Machine-learning estimates, not calculations

formula, case, method, E_b for N(O)• + N(O)•• → (N(O)–N(O))••• (positive = bound) [eV]
m-hafnium(IV) oxide, N(O)–N(O), ML-HSE06 hybrid DFT, 3.45